Crystal; Space group; Method; Static relative permittivity
Ba₃PdGa₁₀O₂₀; C2/m; ML-r²SCAN; 12.4
Rb₂Ba₂(CO₃)₃; C2/c; ML-r²SCAN; 8.2
RbSrMgFeSi₄O₁₂; C2; ML-r2SCAN+U, with HSE06's ε∞; 8.0
AgCdZnAlTe₄; I4̄; ML-r²SCAN; 10.3